| crystal | functional | remark | valence-band edge of the first layer above that of the second layer [eV] |
|---|---|---|---|
| In0.625Ga0.375As0.875P0.125/ZnxMg1−xSe (x = 0.3125) heterojunction on a (001) InP substrate | ML-HSE06+SOC | this method failed a lab check | 1.44 |
| GaAs1−xSbx (x = 0.3125)/AlAs heterojunction on a (001) GaSb substrate | ML-HSE06+SOC | this method failed a lab check | 0.67 |
| In0.1875Al0.8125As0.8125Sb0.1875/InAs0.9375Sb0.0625 on InP(001) | ML-HSE06+SOC | this method failed a lab check | -0.41 |
| In0.1875Ga0.8125P/In0.3125Al0.6875As on GaAs(110) | ML-HSE06+SOC | this method failed a lab check | -0.20 |
| In0.5Ga0.5As0.9375P0.0625/In0.5Al0.125Ga0.375As0.8125P0.1875 heterojunction on a (001) GaAs substrate | ML-HSE06+SOC | this method failed a lab check | 0.14 |
| AlxGa1−xAs (x = 0.375)/GaAs heterojunction on a (001) Si0.75Ge0.25 substrate | ML-HSE06+SOC | this method failed a lab check | -0.21 |
| AlxGa1−xSb (x = 0.4375)/InAs1−xPx (x = 0.4375) heterojunction on a (001) InP substrate | ML-HSE06+SOC | this method failed a lab check | 0.78 |
| In0.5625Ga0.4375As0.5625P0.4375/InP heterojunction on a (110) GaAs substrate | ML-HSE06+SOC | this method failed a lab check | 0.21 |